# Neural-network predictions for real and hypothetical materials

* Yb7AgRu8F48 (Pm): ML-DFT-r2SCAN G 22.5 GPa
* rock salt-structured TaN(110)/Rh(111) interface: ML-r2SCAN+rVV10 (remark: this method failed a lab check) reversible work per unit area to separate the interface into two free surfaces 4.85 J m-2
* amorphous Be0.7Y0.3O1.15 on 4H-SiC: ML-r2SCAN with hybrid band edges (remark: a learned potential made the glass; this method failed a lab check) conduction-band offset ΔE_c (insulator relative to the semiconductor) 1.20 eV
* InSb0.1875As0.8125/AlP interface, strained to GaSb (001): ML-HSE06 with spin–orbit coupling (remark: this method failed a lab check) valence band offset ΔE_v (positive if lower in the second layer) 0.60 eV
* trigonal SrMg2Sb2(0001)/pyrite-type PdAs2(100) interface: ML-r2SCAN+rVV10 with HSE06 band edges valence band offset ΔE_v (positive if lower in the substrate) 0.06 eV
* amorphous N73La27 at 2.718 g/cm³: ML-r2SCAN+rVV10 (remark: a learned potential made the glass) tensile modulus 138 GPa
* LaNi3 on H-terminated diamond(001): ML-DFT-r2SCAN interfacial energy 1.04 J m-2
* amorphous ZrO2 covered by ZrV: ML-DFT-r2SCAN (remark: a learned potential made the glass) work of adhesion W_ad for rigid separation 4.17 J m-2
* Ir3Al (Pm-3n): ML-DFT-r2SCAN average linear thermal expansivity at T = 300 K 7.7 10⁻⁶/K
* MoSSe monolayer (S side down)/IrTe2: ML-r2SCAN+rVV10 with HSE06 band edges (remark: this method failed a lab check) Φ_Bn 0.57 eV
* Tl14NiW7F52 (C2/c): ML-r2SCAN+U heat of formation -2.52 eV per atom
* LaPrF6(10-10) surface (P321): ML-r2SCAN+rVV10 (remark: 4f levels left out) ionization potential (IP) 8.84 eV
* In3Ga16Ge8 (Immm): ML-DFT-r2SCAN electron-phonon resistivity at 300 K 62 micro-ohm cm
* indium-tellurium-selenium glass (14 at.% In, 81 at.% Te and 5 at.% Se): ML-r2SCAN+rVV10 (remark: a learned potential made the glass) material density 5.75 g cm⁻³
* Ni6ZnRh (P-6m2): ML-DFT-r2SCAN bare plasma frequency ω_pl 4.76 eV
* ThPtAu (C2/m): ML-r2SCAN+rVV10 bare plasma frequency ω_pl 3.86 eV
* NbCuAu7Mg(010) surface (Cm): an ML model of the study of adsorption in HSE06 (starting from r2SCAN's structures) hybrid-DFT (HSE06) adsorption energy for *O -0.13 eV
* Si0.0625Ge0.84375Sn0.09375/Ga0.75In0.25As interface, strained to Ge (110): ML-HSE06 with spin–orbit coupling (remark: this method failed a lab check) conduction band offset ΔE_c (positive if lower in the first layer) -0.07 eV
* indium-selenium glass (24 at.% In and 76 at.% Se): ML-r2SCAN+rVV10 (remark: a learned potential made the glass) energy of formation ΔE_f -0.29 eV per atom
* amorphous Fe54Nb30Hf16: ML-DFT-r2SCAN (remark: a learned potential made the glass; the modulus is about 15% above a fully relaxed glass's) tensile modulus 115 GPa
* gallium-silicon-antimony-tellurium-sulfur glass (7 at.% Ga, 12 at.% Si, 16 at.% Sb, 57 at.% Te and 8 at.% S): an ML model of a learned potential mass density ρ_m 4.95 g cm⁻³
* La6Au2N(011) surface (P2_1/c): ML-DFT-r2SCAN E_vac − E_F 2.82 eV
* AlVO4 (P-1), N_{O} defect, at the chemical potential limit most favorable to the defect: ML-r2SCAN with HSE06 band edges (remark: further charges may be stable) formation energy with the Fermi level at midgap 4.08 eV
* Li9Be3Sc10O21(ScO3) (R3m): ML-DFT-r2SCAN (remark: without LO-TO splitting) top zone-centre optical mode 877 cm⁻¹